Within ML-r2SCAN+rVV10 with HSE06 band edges, monolayer MoSi2N4 on Td-WTe2 (remark: this method failed a lab check) is found to have an electron barrier of 0.9 eV.

Within ML-r²SCAN, Cr and Al on each other's sites in LuCr4Al8 in Cm (charge: 0) is found to have an energy to exchange two nearby atoms of 0.9 eV.

Within ML-r2SCAN+rVV10, Tl4I3F in Immm is found to have a formation energy of -0.9 eV per atom.

Within ML-r²SCAN, amorphous Al48As41Y11 oxide (remark: a learned potential made the glass) is found to have a formation energy of -2.7 eV/atom.

Bi(0001) on ZrO2(001) (tetragonal zirconia structure) was studied in ML-r2SCAN+rVV10 with HSE06 band edges, where its electron barrier equals 1.3 eV.

MgAl2Zn3 in P4/mmm was studied in ML-r²SCAN, where its bulk modulus equals 76 GPa.

Be on N-terminated diamond(001) was studied in ML-r²SCAN, where its interface energy equals 1.8 J/m².

SnF4(001) covered by KI(110) was studied in ML-r2SCAN+rVV10 with HSE06 band edges, where its valence offset (film less substrate) equals 5.2 eV.